Estimated by a model fitted to DFT

Formula	Symmetry	System	Functional	Remark	0/-1 level relative to the VBM [eV]
alpha-quartz SiO2	P3221	V_Si-Na_i pair	ML-predicted HSE06	shallow levels aren't counted	2.73